According to an ML model of the study of adsorption in HSE06+D4 (starting from r2SCAN+rVV10's structures), AgGaHfS4 (001) (#10) has a HSE06-D4 adsorption energy of CO of -0.57 eV.

At the ML-RPBE level, Na2In3Cu13Pd9 (112) (#119) shows a RPBE ΔE_ads(*N) of 1.00 eV.

According to ML-DFT (r2SCAN), the (001) surface of AlRhTe4 (P2/m) has a r2SCAN-calculated hydrogen adsorption energy ΔE_H of 0.32 eV.

According to ML-RPBE, the (100) surface of Ba4In3 (I-43d) has a *CO adsorption energy ΔE from RPBE of -0.80 eV.

At the ML-RPBE level, Sc6Pd13Zn4 (211) (#229) shows a RPBE ΔE_ads(*C) of 2.51 eV.

According to an ML model of the study of adsorption in HSE06 (starting from r2SCAN+rVV10's structures), Na2NdAlGe2 (001) (#115) has a H2O adsorption energy (HSE06) of -0.36 eV.

According to ML-DFT (r2SCAN), ScVSiRh2 (11-20) (#174) has a ΔE_ads(H2O) at the r²SCAN level of -1.08 eV.

According to ML-RPBE, Sc2Zn3Al (112) (#70) has a RPBE ΔE_ads(*N) of -1.70 eV.